## amorphous Ga37Mo33Zr17Ca13 oxynitride with 37% N
ML-r²SCAN+rVV10 results
remark: a learned potential made the glass
elastic modulus (E): 107 GPa